Estimated by a model fitted to DFT

We ran ML-estimated r2SCAN+rVV10 on a Pt(111) coating on HfO2(001) (tetragonal zirconia type) (remark: this method failed a lab check: a work of adhesion's change between two substrates) and found that its work of separation is 1.27 J/m2.
We ran ML-estimated r2SCAN+rVV10 on orthorhombic NiGe(101) on top of rhombohedral PtCoO2(01-12) and found that its work of separation is 2.33 J/m2.
We ran ML-estimated r2SCAN+rVV10 on cubic Nb(110) on top of rhombohedral CaPtF6(01-12) (remark: this method failed a lab check: work of separation) and found that its work of separation is 4.73 J/m2.
We ran ML-estimated r2SCAN+rVV10 on a Ta(110) coating on rutile-structured SnO2(110) (remark: this method failed a lab check: a work of adhesion's change between two substrates) and found that its work of separation is 3.25 J/m2.
We ran ML-estimated r2SCAN+rVV10 on orthorhombic TaB(111) on top of rhombohedral PdCoO2(01-15) and found that its work of separation is 3.98 J/m2.
When P4/nmm LaCuOS(001) on Fd-3m Si(100) is calculated with ML-estimated r2SCAN+rVV10, the work of separation is 2.55 J/m2.
We ran ML-estimated r2SCAN+rVV10 on cubic Fe3Al(100) on top of orthorhombic CaSnO3(010) (remark: this method failed a lab check: work of separation) and found that its work of separation is 2.68 J/m2.
We ran ML-estimated r2SCAN+rVV10 on a CuAu(101) coating on B-terminated aluminium diboride-structured VB2(0001) (remark: this method has passed no lab check, and failed one on pairs that react) and found that its work of separation is 2.85 J/m2.
When P21/c Ba2TiO4(10-1) on Fm-3m CeO2(110) is calculated with ML-estimated r2SCAN+rVV10, the work of separation is 1.18 J/m2.
When a Rh(001) coating on TiSi2(111) (C54 type) is calculated with ML-estimated r2SCAN+rVV10 (remark: this method has passed no lab check, and failed one on pairs that react), the work of separation is 5.27 J/m2.
We ran ML-estimated r2SCAN+rVV10 on tetragonal YSi2(101) on top of orthorhombic AlInN2(100) [wurtzite (11-20)] (remark: this method failed a lab check: work of separation) and found that its work of separation is 2.42 J/m2.
When cubic NdPt2(110) on top of orthorhombic ZrSi2(010) is calculated with ML-estimated r2SCAN+rVV10, the work of separation is 3.76 J/m2.
When monoclinic SrGa4O7(100) on top of tetragonal HfSiO4(110) is calculated with ML-estimated r2SCAN+rVV10, the work of separation is 1.35 J/m2.
When Ir(111) on MgB-ended MgB2(10−14) (aluminium diboride structure) is calculated with ML-estimated r2SCAN+rVV10 (remark: this method has passed no lab check, and failed one on pairs that react), the work of separation is 3.6 J/m2.
We ran ML-estimated r2SCAN+rVV10 on cubic KI(110) on top of tetragonal LaOCl(001) and found that its work of separation is 0.24 J/m2.
We ran ML-estimated r2SCAN+rVV10 on orthorhombic NiSb2(010) on top of cubic TiRu(100) and found that its work of separation is 2.98 J/m2.
We ran ML-estimated r2SCAN+rVV10 on cubic Pt(100) on top of hexagonal Pt2Ge(10-10) and found that its work of separation is 3.76 J/m2.
When cubic LaNi2(110) on top of cubic SrCl2(110) is calculated with ML-estimated r2SCAN+rVV10 (remark: this method failed a lab check: work of separation), the work of separation is 0.87 J/m2.
When I4/mcm Ta2B(001) on Fm-3m KF(100) is calculated with ML-estimated r2SCAN+rVV10 (remark: this method failed a lab check: work of separation), the work of separation is 0.43 J/m2.
We ran ML-estimated r2SCAN+rVV10 on cubic TiIr3(110) on top of hexagonal Nb2AlC(0001) and found that its work of separation is 6.24 J/m2.
We ran ML-estimated r2SCAN+rVV10 on Im-3m K(110) on Fm-3m Ir(110) and found that its work of separation is 1.5 J/m2.
When hexagonal LaZn5(0001) on top of cubic PdCu3(111) is calculated with ML-estimated r2SCAN+rVV10, the work of separation is 3.33 J/m2.
We ran ML-estimated r2SCAN+rVV10 on tetragonal PrOI(001) on top of cubic Ge(111) and found that its work of separation is 0.24 J/m2.
We ran ML-estimated r2SCAN+rVV10 on orthorhombic SrSnO3(010) on top of tetragonal BaTe3(001) and found that its work of separation is 0.44 J/m2.